Surrogate-model predictions for possibly hypothetical materials (not calculations).

Within ML-r2SCAN+rVV10, C24H22CuN4O8 (P-1) is found to have an effective mass of electrons of 19.0 m_e.
Within ML-r2SCAN+rVV10, Cd2Zn2PSe2I (P1) is found to have an incompressibility of 49.2 GPa.
The (111) surface plane of Bi2Te3 (Fddd) (from the bulk band edges) was studied in ML-HSE06 hybrid DFT, where its IP equals 5.15 eV.
Within ML-HSE06+SOC, the Si0.78125Ge0.21875–Si0.46875Ge0.53125 heterointerface, strained to Ge (001) (remark: this method failed a lab check) is found to have a valence band offset ΔEv (positive if lower in Si0.46875Ge0.53125) of -0.15 eV.